Machine-learning estimates, not calculations

ML-estimated HSE06 predicts that one F atom in an interstitial position paired with Ga at a site normally held by O at nearest-neighbour distance in monoclinic ZrO2 has a binding energy (positive if they attract) (Ga_O(+1) + F_i(-1) → Ga_O–F_i(0)) of 1.59 eV.

surrogate HSE06 predicts that the first-neighbour pair formed by one Ti atom in place of a host Hf atom and an extra Ni atom between lattice sites in monoclinic HfO2 has a binding energy (positive if they attract) (Ti_Hf(0) + Ni_i(+2) → Ti_Hf–Ni_i(+2)) of 0.44 eV.

estimated HSE06 gives a complex of copper at a strontium site and a Co_i interstitial in tetragonal SrTiO3 a binding energy for Cu_Sr(-1) + Co_i(+1) → Cu_Sr–Co_i(0) of 0.76 eV.

surrogate HSE06 predicts that a single K interstitial adjacent to P substituting for O in α-quartz SiO2 has a binding energy with pair and constituents neutral of 4.91 eV.

ML-predicted HSE06 predicts that the nearest-neighbour pair of the Ti-on-Ge substitution and substitutional As on the Ge site in α-quartz GeO2 (P3121) has a defect-pair binding energy for As_Ge(-1) + Ti_Ge(0) → As_Ge–Ti_Ge(-1) of 0.48 eV.

ML-predicted HSE06 gives Ge on Ga's site next to P on Ga's site in wurtzite GaN a binding energy (positive if they attract) (Fermi level at the conduction band's bottom) of 0.27 eV.

surrogate HSE06 predicts that a nearest-neighbor pair of W substituting for Mo and a Sn_Mo substitution in bulk 2H-MoS2 has a reaction energy gain for Sn_Mo(-1) + W_Mo(0) → Sn_Mo–W_Mo(-1) of -0.1 eV.

ML-HSE06 gives B on Sc's site next to S on O's site in cubic Sc2O3 (Ia-3) a binding energy of the neutral pair of 1.7 eV.

ML-HSE06 gives B on C's site next to Co on Si's site in 4H-SiC an energy lowering upon pairing, B_C(-1) + Co_Si(0) → B_C–Co_Si(-1) of 0.63 eV.

surrogate HSE06 gives substitutional fluorine on the germanium sublattice paired with selenium substituting for germanium in diamond-cubic Ge (Fd-3m) a binding energy at E_F = the conduction band's bottom of 2.3 eV.

ML-estimated HSE06 predicts that the first-neighbour pair formed by P substituting for O and one Ge atom in place of a host Ti atom in anatase TiO2 (I41/amd) has a pair binding energy at total charge -1 of 0.43 eV.

ML-HSE06 predicts that a complex of interstitial Fe and an extra, interstitial H atom in rhombohedral LaAlO3 has a binding energy (positive if they attract) (Fe_i(+1) + H_i(+1) → Fe_i–H_i(+2)) of 0.08 eV.

ML-predicted HSE06 predicts that a complex of P in place of one Te atom and Si in place of one Te atom in zinc-blende ZnTe has a binding energy (positive if they attract) (between neutral defects) of 0.35 eV.

estimated HSE06 gives Be at a site normally held by Ga with the Nb_Ga substitutional defect as its nearest neighbour in β-Ga2O3 a binding energy with pair and constituents neutral of 3.01 eV.

ML-estimated HSE06 predicts that the first-neighbour pair formed by a vacancy left by a missing As atom and a single Li interstitial in cubic GaAs has a reaction energy gain for v_As(+1) + Li_i(+1) → v_As–Li_i(+2) of 0.24 eV.

ML-HSE06 predicts that the 1NN complex of the Co interstitial with Fe at an interstitial site in diamond cubic Si (Fd-3m) has a binding energy in the neutral charge state of 0.34 eV.

surrogate HSE06 gives Nb on the W site paired with Nb replacing a W atom in tungstenite (WS2) (P63/mmc) a neutral-state association energy of -0.63 eV.

ML-HSE06 predicts that a vacant N site immediately neighbouring an extra Mn atom between lattice sites in w-AlN has a reaction energy gain for v_N(-2) + Mn_i(0) → v_N–Mn_i(-2) of 2.74 eV.

surrogate HSE06 gives a F_O substitution paired with zirconium replacing a beryllium atom in wurtzite BeO an association energy for F_O(+1) + Zr_Be(+2) → F_O–Zr_Be(+3) of -1.38 eV.

ML-predicted HSE06 predicts that Mo at a site normally held by Zn next to a single Cl atom replacing O in wurtzite ZnO (P63mc) has a binding energy for E_F pinned at the valence band's top of -1.76 eV.

ML-predicted HSE06 predicts that the Ga_Mg-Cl_i pair in rock-salt MgO has a binding energy (positive if they attract) (between neutral defects) of 2.38 eV.

estimated HSE06 gives the Nb_Si-N_i pair in sinoite (Si2N2O) an association energy for Nb_Si(-1) + N_i(-1) → Nb_Si–N_i(-2) of 1.71 eV.

ML-predicted HSE06 predicts that Fe at a site normally held by Y and an empty O lattice site on neighbouring sites in cubic Y2O3 (Ia-3) has an energy released by the reaction Fe_Y(-1) + v_O(+1) → Fe_Y–v_O(0) of 1.01 eV.

estimated HSE06 gives the nearest-neighbour configuration of an interstitial Na atom and a single O atom replacing C in diamond a binding energy of the pair in charge state -1 of 5.1 eV.